README: all listed values are machine-learned estimates of what the stated method would give and should not be cited as calculations or measurements. Some random noise has been added.

Next is Si on W's site next to interstitial Mo in 2H-WS2 (P63/mmc), where estimated HSE06 puts the E<sub>b</sub> (neutral defects, > 0 is attractive) at 2.8 eV.
For P on O's site next to interstitial Co in rutile GeO2 (P42/mnm), we find the estimated HSE06 binding energy (positive if they attract) (between neutral defects) to be 3.1 eV.
Result for a Cd-on-In substitution complexed with Na in an interstitial position in indium phosphide InP, estimated HSE06 level, Eb for neutral pair from neutral constituents (energy cost of separating the pair): 1.6 eV.
For a system consisting of an Ag–Ru defect pair (Agᵢ–Ruᵢ) in corundum (Al₂O₃), the estimated HSE06 binding energy (neutral defects, isolated defects minus complex) is about -0.3 eV.
For the Ge_Sn–Ta_i center in rutile SnO2, estimated HSE06 gives the binding energy of the complex (neutral pair from neutral constituents, energy released on pairing) as 1.72 eV.
In the case of Zr in an interstitial position adjacent to vanadium in an interstitial position in cassiterite (O2Sn), the binding energy (positive if they attract) (between neutral defects) from estimated HSE06 is about -0.24 eV.
The neutral-pair binding energy (positive when the pair is more stable than its separate neutral parts) that estimated HSE06 assigns to the nearest-neighbour pair of C substituting for Se and substitutional P on the Se site in monolayer WSe₂ is 1.3 eV.
The estimated HSE06 result for the binding energy (separated minus paired, all defects neutral) of a pair of adjacent defects in monolayer MoS₂ comprising an extra Zn atom on the monolayer and Sn at a site normally held by Mo is 2.1 eV.
Turning to the Ti$_{i}$–Zn$_{i}$ center in cuprite (cuprous oxide), the estimated HSE06 E$_{bind}$ for neutral pair from neutral constituents (positive if bound) amounts to 1.23 eV.
For a pair made of O-site S and a H interstitial in cubic Y2O3 (Ia-3), the binding energy of the complex (isolated defects minus complex) for neutral defects expected from estimated HSE06 is 0.3 eV.
We consider the F–Ga complex (FO–GaSn) in α-SnO, for which the estimated HSE06 binding energy (positive means attraction) for neutral pair from neutral constituents is about 1.15 eV.
Turning to an Au-on-Y substitution paired with the F interstitial (Au_Y–Fᵢ) in C-type Y₂O₃, the estimated HSE06 E_b (neutral defects, positive = bound) amounts to about 0.4 eV.
For the Na interstitial complexed with the N interstitial (Na_{i}–N_{i}) in 2H-moly disulfide (P63/mmc), the E_bind for neutral pair from neutral constituents (> 0 is attractive) expected from estimated HSE06 is 1.3 eV.
Evaluating the Eb for neutral pair from neutral constituents (> 0 is attractive) for a defect pair of a Cr-for-Sn substitution and a Sn vacancy (CrSn–VSn) in cassiterite (tin(IV) oxide) with estimated HSE06 gives 2.7 eV.
The pair binding energy for neutral pair from neutral constituents (isolated defects minus complex) that estimated HSE06 assigns to the Be–O complex (BeCa–OF) in cubic CaF2 is 0.01 eV.
Estimated Eb for neutral defects (isolated defects minus complex) for the complex formed by a calcium dopant on a silicon site and an yttrium dopant on a zirconium site (CaSi–YZr) in zircon (ZrSiO₄) (estimated HSE06): about 0.5 eV.
The estimated HSE06 functional places the pair binding energy for neutral defects (energy cost of separating the pair) for the arsenic–ruthenium complex (As_O–Ru_Hf) in hafnium dioxide (Pca2_1) at 2.9 eV.
Our estimated HSE06 estimate of the Eb (neutral pair from neutral constituents, energy cost of separating the pair) for the Cl-Cr pair (Cl_{i}–Cr_{B}) in c-boron nitride is 1.6 eV.
